Machine-learning estimates, not calculations

| compound | space group | system | method | remark | result |
|---|---|---|---|---|---|
| beta-Si3N4 | - | B(Si)-Y(Si) pair | ML-predicted HSE06 | shallow levels aren't counted | transition level above valence band (+1/0) 0.16 eV |
| HfZrO4 | Pc | Re on Zr's site next to Y on Hf's site, an ordered alloy | ML-estimated HSE06 | - | binding energy (positive if they attract) (Re_Zr(+2) + Y_Hf(-1) → Re_Zr–Y_Hf(+1)) 0.44 eV |
| Si-I | - | Mn(Si)-Li(i) pair | ML-estimated HSE06 | shallow levels aren't counted | transition level above valence band (+1/0) 0.58 eV |
| tetragonal SnO | P4/nmm | interstitial Pt (Pt(i)) diffusion, charge state 0 | ML-estimated HSE06 | - | migration barrier 0.95 eV |
| monoclinic ZrO2 | P21/c | C on O's site next to S on O's site | ML-estimated HSE06 | shallow levels aren't counted | transition level below conduction band (+8/+6) 4.3 eV |
| C | Fd-3m | Y(C)-O(i) pair | estimated HSE06 | - | binding energy (positive if they attract) (Y_C(-1) + O_i(0) → Y_C–O_i(-1)) 2.03 eV |
| corundum Al2O3 | R-3c | interstitial Ru (Ru(i)) diffusion, charge state +4 | ML-predicted HSE06 | - | migration barrier 4.53 eV |
| α-quartz SiO2 | - | Nb(Si)-V(Si) pair | ML-estimated HSE06 | - | binding energy (positive if they attract) (Nb_Si(0) + v_Si(-4) → Nb_Si–v_Si(-4)) 1.85 eV |
| HfSiO4 | I41/amd | Ti-for-Hf substitution adjacent to a vanadium interstitial defect | surrogate HSE06 | - | binding energy (positive if they attract) (between neutral defects) 2.61 eV |
| zincblende Si0.5Ge0.5 | - | Be(Ge)-V(Ge) pair, chemically ordered alloy | ML-predicted HSE06 | - | binding energy (positive if they attract) (between neutral defects) 0.87 eV |
| rocksalt MgO | - | Zn(Mg)-O(i) pair | estimated HSE06 | shallow levels aren't counted | transition level above valence band (+2/+1) 0.42 eV |
| rhombohedral LaAlO3 | - | Hf(Al)-Lu(La) pair | ML-estimated HSE06 | - | binding energy (positive if they attract) (Hf_Al(+1) + Lu_La(+1) → Hf_Al–Lu_La(+2)) -0.01 eV |
| rutile SnO2 | P42/mnm | Ge(Sn)-Ti(Sn) pair | estimated HSE06 | - | binding energy (positive if they attract) (Ge_Sn(+1) + Ti_Sn(+1) → Ge_Sn–Ti_Sn(+2)) -0.06 eV |
| zincblende BAs | - | H(i)-K(i) pair | ML-HSE06 | shallow levels aren't counted | transition level above valence band (+1/0) 0.29 eV |
| zincblende ZnSe | F-43m | interstitial Ru (Ru(i)) diffusion, charge state +1 | estimated r2SCAN | - | migration barrier 0.6 eV |
| wurtzite GaN | P63mc | Ag on Ga's site next to interstitial Ni | surrogate HSE06 | shallow levels aren't counted | transition level above valence band (+2/+1) 0.07 eV |